A fitted model's guesses for materials that may not exist (not simulated directly):

ML-r2SCAN with HSE06 band edges predicts that a magnesium substitutional on gallium in Ga2HgSe3 in No. 11 (remark: further charges may be stable) has an acceptor ionization energy (0/−) of 0.26 eV.
ML-HSE predicts that Al vacancy in Y4Al2O9 in P21/c (remark: further charges may be stable) has an acceptor ionization energy (0/−) of 2.18 eV.
ML-HSE predicts that a nitrogen substitutional on gold in AuFeSe2 in No. 33 (remark: further charges may be stable) has an acceptor ionization energy (0/−) of 0.87 eV.
ML-r2SCAN with HSE06 band edges predicts that a zinc substitutional on strontium in Hf3CaSr3O10 in No. 2 (remark: further charges may be stable) has an acceptor ionization energy (0/−) of 4.78 eV.
ML-HSE predicts that a silicon substitutional on nitrogen in ZnCN2 (zinc cyanamide) in No. 122 (remark: further charges may be stable) has an acceptor ionization energy (0/−) of 2.89 eV.
ML-HSE predicts that a fluorine substitutional on oxygen in Y7LaO12 in No. 15 (remark: further charges may be stable) has an acceptor ionization energy (0/−) of 5.43 eV.
ML-r2SCAN+rVV10 with HSE06 band edges gives a zinc substitutional on selenium in GaSe (gallium selenide) in No. 160 (remark: further charges may be stable) an acceptor ionization energy (0/−) of 0.93 eV.
ML-r2SCAN with HSE06 band edges gives gallium on the nitrogen site in Ga3YN4 in No. 8 (remark: further charges may be stable) an acceptor ionization energy (0/−) of 2.04 eV.
ML-r2SCAN with HSE06 band edges gives a sodium-site vacancy in Na3SbO4 (sodium orthoantimonate) in No. 13 (remark: further charges may be stable) an acceptor ionization energy (0/−) of 1.50 eV.
ML-HSE predicts that a magnesium substitutional on germanium in CaGe2O5 in No. 2 (remark: further charges may be stable) has an acceptor ionization energy (0/−) of 1.15 eV.
ML-HSE gives a rhodium substitutional on strontium in AgSrP in No. 194 (remark: further charges may be stable) an acceptor ionization energy (0/−) of 0.18 eV.
ML-HSE predicts that a vanadium substitutional on lithium in U2LiRbS5 in No. 140 (remark: further charges may be stable) has an acceptor ionization energy (0/−) of 1.86 eV.